Output of a DFT surrogate (not first-principles results).

compound & space group & functional & remark & result \\
\hline
PbNiLu$_{2}$S$_{3}$O$_{14}$ & C2/m, #12 & ML-r²SCAN & without LO-TO splitting & highest-frequency Γ mode without LO–TO splitting 1207 cm-1 \\
amorphous La63Be23Si14 oxide & - & ML-HSE06 & a learned potential made the glass & predicted band gap E$_{g}$ including band-tail states 5.2 eV \\